Estimated by a model fitted to DFT

AlAs in F-43m, C on the As site paired with a As vacancy in charge state +2, zinc-blende by estimated HSE06 => migration barrier 2.33 eV
rock-salt MgO, Hf substituting for Mg and Nb at a site normally held by Mg side by side by ML-predicted HSE06 (remark: shallow levels aren't counted) => +2/+1 charge-state transition energy above the VBM 4.91 eV
GaP, Sn_i^+1, zinc-blende by surrogate r2SCAN => migration energy 1.18 eV
SrTiO3, interstitial I carrying total charge -1, tetragonal by ML-predicted r2SCAN => long-range migration barrier 1.57 eV
diamond-cubic Ge, extra Mn atom between lattice sites as a nearest neighbour of one Si atom in place of a host Ge atom by estimated HSE06 => binding energy (attraction positive) for Si_Ge(0) + Mn_i(+1) → Si_Ge–Mn_i(+1) 0.13 eV
4H-SiC, nearest-neighbor pair of a N_i interstitial and Zn in place of one C atom by ML-HSE06 (remark: shallow levels aren't counted) => CBM-referenced depth of ε(+3/+2) 3.06 eV
sinoite (Si2N2O), complex of the As-on-Si substitution and W at a site normally held by Si at nearest-neighbour separation by ML-predicted HSE06 => fixed-charge binding energy for As_Si(+1) + W_Si(+1) → As_Si–W_Si(+2) -0.44 eV
sphalerite (ZnS), Cl in place of one S atom beside Cl replacing a S atom by surrogate HSE06 => E_B (neutral) 0 eV
α-Al2O3, Te atom occupying an O site next to an extra, interstitial O atom by surrogate HSE06 (remark: shallow levels aren't counted) => ε(+1/0) − E_V 2.49 eV
bulk 2H-MoS2, Cl on the S site next to a K_i interstitial by estimated HSE06 => pair binding energy at total charge +1 -0.02 eV
wurtzite GaN in P63mc, substitutional Re on the Ga site with K occupying one Ga site as its nearest neighbour by ML-estimated HSE06 => complex binding energy, K_Ga(-2) + Re_Ga(+1) → K_Ga–Re_Ga(-1) 1.25 eV
WSe2 in P63/mmc, La interstitial [+3], bulk 2H by ML-estimated HSE06 => rate-limiting migration barrier 1.61 eV
α-quartz SiO2, C_i defect in the first coordination shell of an extra Na atom between lattice sites by ML-estimated HSE06 => binding energy (positive if they attract) (C_i(-2) + Na_i(+1) → C_i–Na_i(-1)) 3.43 eV
CdTe in F-43m, interstitially diffusing Ti with charge +1, zinc-blende by ML-predicted HSE06 => migration enthalpy 1.06 eV
Hf0.5Zr0.5O2 in hafnia's polar orthorhombic form, with Hf and Zr in alternate (001) planes, Fe_Hf-V_O pair by ML-HSE06 => binding energy (positive if they attract) (Fe_Hf(-2) + v_O(0) → Fe_Hf–v_O(-2)) 0.74 eV
ZrSiO4, +2 state of the Ag interstitial, zircon-type by surrogate r2SCAN => long-range migration barrier 0.26 eV